Estimates from a network trained on simulations (not first-principles results):

Calculations on Hf3Pt4 (C2221) with ML-DFT-r2SCAN yield a Poisson's ratio σ of 0.372.

With ML-DFT-r2SCAN, we obtain for SmIr<sub>2</sub>Pd (P4/mmm, No. 123) a Poisson's ratio σ of 0.308.

With ML-DFT-r2SCAN, we obtain for TaNi<sub>2</sub>W<sub>5</sub> (I4/mmm, No. 139) a Poisson's ratio σ of 0.319.

With ML-r²SCAN+rVV10, we obtain for Gd<sub>36</sub>H<sub>34</sub>N<sub>2</sub>NiO<sub>6</sub> (P-1, No. 2) a Poisson's ratio σ of 0.257.

With ML-DFT-r2SCAN, we obtain for Y<sub>6</sub>InAl (P4/mmm, No. 123) a Poisson's ratio σ of 0.232.

With ML-DFT-r2SCAN, we obtain for LaTa<sub>2</sub>Co<sub>3</sub> (P4/mmm, No. 123) a Poisson's ratio σ of 0.296.

Calculations on YTiCo2 (P4/mmm) with ML-DFT-r2SCAN yield a Poisson's ratio σ of 0.257.

With ML-DFT-r2SCAN, we obtain for Sr<sub>3</sub>Pd<sub>2</sub>Ni (Cmmm, No. 65) a Poisson's ratio σ of 0.307.